Compound	Functional	Unrelaxed work of separation W_sep [J/m²]
ML WS2/ZrN(100)	ML-r2SCAN+rVV10	1.05
ML SnS/HfSiS	ML-r2SCAN+rVV10	0.35
monolayer MoTe2 on ZrSiSe	ML-r2SCAN+rVV10	0.31
ML Sb2Te3/HfTe2	ML-r2SCAN+rVV10	0.25
ML Sb2Te3/Hf(0001)	ML-r2SCAN+rVV10	3.56
monolayer MoSSe (Se side down) on PdBi2	ML-r2SCAN+rVV10	0.35
ML SnO/Rh(111)	ML-r2SCAN+rVV10	2.33
monolayer MoS2 on Cd(0001)	ML-r2SCAN+rVV10	0.49
ML Bi2Te3/Sc(0001)	ML-r2SCAN+rVV10	3.70
monolayer Bi2Se3 on NbC(100)	ML-r2SCAN+rVV10	0.66
ML TiS3/Ta(110)	ML-r2SCAN+rVV10	6.40
monolayer WSSe (Se side down) on ZrC(100)	ML-r2SCAN+rVV10	0.48
monolayer MoSSe (S side down) on Nb(110)	ML-r2SCAN+rVV10	2.16
ML PtS2/VN(100)	ML-r2SCAN+rVV10	0.95
monolayer MoSe2 on RuO2(110)	ML-r2SCAN+rVV10	0.42
ML Sb2Te3/PdTe2	ML-r2SCAN+rVV10	0.32
ML BiOCl/Pd(110)	ML-r2SCAN+rVV10	0.83
monolayer HfS2 on Ta(111)	ML-r2SCAN+rVV10	2.43
ML WSSe (S side down)/Au(110)	ML-r2SCAN+rVV10	0.76
monolayer phosphorene on CoSi2(110)	ML-r2SCAN+rVV10	1.93
ML PtS2/Sb(0001)	ML-r2SCAN+rVV10	0.26
ML MoSSe (Se side down)/CoSi2(111)	ML-r2SCAN+rVV10	0.39
monolayer MoSe2 on Ni(111)	ML-r2SCAN+rVV10	1.24
monolayer SnS2 on W(111)	ML-r2SCAN+rVV10	7.79
ML WSi2N4/IrO2(110)	ML-r2SCAN+rVV10	0.55
ML GeS/Rh(111)	ML-r2SCAN+rVV10	2.50
monolayer GaTe on Y(0001)	ML-r2SCAN+rVV10	3.02
ML WS2/Nb(110)	ML-r2SCAN+rVV10	1.78
ML α-In2Se3 (tetrahedral In down)/Mg(0001)	ML-r2SCAN+rVV10	1.00
monolayer PdS2 on Bi(01-12)	ML-r2SCAN+rVV10	0.37
ML GaSe/CuZn(110)	ML-r2SCAN+rVV10	0.35
ML GaSe/Td-MoTe2	ML-r2SCAN+rVV10	0.23